amorphous SiO₂/HfO₂ stack with an oxide layer whose cations are 75% gadolinium and 25% mercury / ML-DFT (r2SCAN) (remark: a learned potential made the glass; this method failed a lab check; the HfO2 is largely crystalline) / threshold shift -0.687 V
amorphous SiO₂/HfO₂ stack with an oxide layer whose cations are 75% lutetium and 25% radium / ML-DFT (r2SCAN) (remark: a learned potential made the glass; this method failed a lab check; the HfO2 is largely crystalline) / threshold shift -0.492 V
amorphous SiO₂/HfO₂ stack with an oxide layer whose cations are 75% vanadium and 25% niobium / ML-DFT (r2SCAN) (remark: a learned potential made the glass; this method failed a lab check; the HfO2 is largely crystalline) / threshold shift -0.245 V
amorphous SiO₂/HfO₂ stack with an oxide layer whose cations are 50% lithium and 50% thulium / ML-DFT (r2SCAN) (remark: a learned potential made the glass; this method failed a lab check; the HfO2 is largely crystalline) / threshold shift -0.640 V
amorphous SiO₂/HfO₂ stack with an oxide layer whose cations are 75% neodymium and 25% titanium / ML-DFT (r2SCAN) (remark: a learned potential made the glass; this method failed a lab check; the HfO2 is largely crystalline) / threshold shift -0.431 V
amorphous SiO2/HfO2 with an oxide layer of 50% Ce and 50% Y / ML-DFT (r2SCAN) (remark: a learned potential made the glass; this method failed a lab check; the HfO2 is largely crystalline) / threshold shift -0.450 V
amorphous SiO₂/HfO₂ stack with an oxide layer whose cations are 75% phosphorus and 25% tin / ML-DFT (r2SCAN) (remark: a learned potential made the glass; this method failed a lab check; the HfO2 is largely crystalline) / threshold shift -0.425 V
amorphous SiO₂/HfO₂ stack with an oxide layer whose cations are 50% calcium and 50% cerium / ML-DFT (r2SCAN) (remark: a learned potential made the glass; this method failed a lab check; the HfO2 is largely crystalline) / threshold shift -0.632 V
amorphous SiO₂/HfO₂ stack with an oxide layer whose cations are 75% tantalum and 25% scandium / ML-DFT (r2SCAN) (remark: a learned potential made the glass; this method failed a lab check; the HfO2 is largely crystalline) / threshold shift -0.119 V
amorphous SiO₂/HfO₂ stack with an oxide layer whose cations are 50% magnesium and 50% zirconium / ML-DFT (r2SCAN) (remark: a learned potential made the glass; this method failed a lab check; the HfO2 is largely crystalline) / threshold shift -0.186 V
amorphous SiO₂/HfO₂ with a dipole layer of Te oxide (10.9×10¹⁴ cations/cm²) / ML-DFT (r2SCAN) (remark: a learned potential made the glass; this method failed a lab check; the HfO2 is largely crystalline) / threshold shift -0.913 V
amorphous SiO₂/HfO₂ stack with an oxide layer whose cations are 50% gallium and 50% yttrium / ML-DFT (r2SCAN) (remark: a learned potential made the glass; this method failed a lab check; the HfO2 is largely crystalline) / threshold shift -0.173 V
amorphous SiO₂/HfO₂ stack with an oxide layer whose cations are 75% tantalum and 25% protactinium / ML-DFT (r2SCAN) (remark: a learned potential made the glass; this method failed a lab check; the HfO2 is largely crystalline) / threshold shift -0.211 V
amorphous SiO₂/HfO₂ with a mixed-oxide dipole layer (50% Ba, 50% Zr, 10.9×10¹⁴ cations/cm²) / ML-DFT (r2SCAN) (remark: a learned potential made the glass; this method failed a lab check; the HfO2 is largely crystalline) / threshold shift -0.860 V
amorphous SiO2/HfO2 with an oxide layer of 75% Al and 25% Pb / ML-DFT (r2SCAN) (remark: a learned potential made the glass; this method failed a lab check; the HfO2 is largely crystalline) / threshold shift -0.209 V
amorphous SiO2/HfO2 with an oxide layer of 75% Mo and 25% Lu / ML-DFT (r2SCAN) (remark: a learned potential made the glass; this method failed a lab check; the HfO2 is largely crystalline) / threshold shift -0.166 V